ML estimates (not simulated directly):

According to ML-r²SCAN, a-HfO2 with a largely disordered LaW metal gate, with 4.5 interfacial O atoms per nm² (remark: a learned potential made the glass; this method failed a lab check) has an effective work function of 3.28 eV.
At the ML-r²SCAN level, Cs3Cu3SbAs (space group R-3m, #166) shows a mean lattice thermal conductivity with one isotope of each element at 300 K by the Boltzmann equation in r2SCAN of 0.47 W/(m K).
At the ML-r2SCAN+rVV10 level, PtTe2 monolayer contacted by Pt3Sn(111) shows a unrelaxed work of separation of 1.41 J/m².
According to ML-r2SCAN+rVV10, Ca3Tl12Si2Ge4Te18 (space group P-3m1, #164) has a mean electron mass of 0.31 electron masses.
According to ML-r2SCAN+rVV10, amorphous zinc boron silicon oxide (Zn0.67B0.25Si0.08O1.205) (remark: a learned potential made the glass) has a density of 4.42 g/cm³.
At the ML-r2SCAN+rVV10 level, BN(0001) (layered boron nitride type) covered by La(111) (remark: this method failed a lab check) shows a work of separation of 0.53 J/m².
At the ML-r2SCAN+U level, ZrWO4 (space group Cmmm) shows a hole mass of 1.76 m_e.
At the ML-HSE level, the (101) PbCrBS4 surface (space group P2_1/m, #11) (from the bulk band edges) shows an ionization potential of 5.63 eV.